Estimated by a model fitted to DFT

Within ML-r2SCAN, P_i in the +2 charge state in SiC (4H) is found to have a migration barrier of 1.78 eV.
Within ML-estimated HSE06, Li_Y–V_Y pair [-5] in YOF (rhombohedral) is found to have a migration barrier of 2.31 eV.
Within estimated HSE06, the first-neighbour pair formed by substitutional Si on the Al site and the Ni_i defect in wurtzite AlN (P63mc) (remark: shallow levels aren't counted) is found to have a ε(+1/0) − E_V of 4.75 eV.
In substituting for Ge next to a Ni atom at an interstitial site in germanium was studied in ML-estimated HSE06 (remark: shallow levels aren't counted), where its energy of the 0/-1 transition above the valence band top equals 0.31 eV.
A complex of an interstitial Li atom and the Be_Si substitutional defect at nearest-neighbour separation in β-Si3N4 was studied in estimated HSE06, where its equilibrium binding energy at mid-gap equals 2.14 eV.
Within ML-predicted HSE06, the I_O-N_O pair in α-Al2O3 is found to have a complex binding energy, I_O(-1) + N_O(-1) → I_O–N_O(-2) of 0.05 eV.
Zn on La's site next to a vacancy of La in hexagonal La2O3 (P-3m1) was studied in ML-predicted HSE06 (remark: shallow levels aren't counted), where its energy of the -4/-6 transition above the valence band top equals 5.2 eV.
Within surrogate HSE, a Mg dopant on a Zr site adjacent to an interstitial vanadium atom in m-ZrO2 is found to have a binding energy of the complex (positive means attraction) for Fermi level in the middle of the gap of 1.96 eV.
F atom at an interstitial site [+1] in wurtzite ZnO was studied in ML-estimated r2SCAN, where its migration barrier equals 1.44 eV.
Interstitially diffusing Ni [0] in TiO2 (I41/amd) (anatase) was studied in ML-estimated r2SCAN, where its hopping barrier for long-range diffusion equals 0.6 eV.
Within surrogate HSE06, Nb_i carrying total charge +2 in WSe2 (P63/mmc) (bulk 2H) is found to have an energy barrier for diffusion (excluding formation) of 1.7 eV.
F on interstitial sites, q = +1 in SrTiO3 (tetragonal) was studied in surrogate r2SCAN, where its activation energy for migration equals 1.81 eV.
One Al atom in place of a host Sn atom adjacent to the Mo_Sn substitutional defect in rutile SnO2 (P42/mnm) was studied in estimated HSE06 (remark: shallow levels aren't counted), where its energy of the +1/0 transition above the valence band top equals 2.5 eV.
Ge on Ga's site next to interstitial Mn in zinc-blende GaAs was studied in surrogate HSE06, where its pair binding energy (Ge_Ga(+1) + Mn_i(+1) → Ge_Ga–Mn_i(+2)) equals -0.26 eV.
La migration by the vacancy mechanism in AlAs (F-43m) (zinc-blende, on Al's site, paired with a vacancy of Al, charge -3) was studied in ML-predicted r2SCAN, where its migration enthalpy equals 2.35 eV.
The interstitial C atom carrying total charge -2 in ZrSiO4 (zircon-type) was studied in estimated r2SCAN, where its activation energy for migration equals 1.48 eV.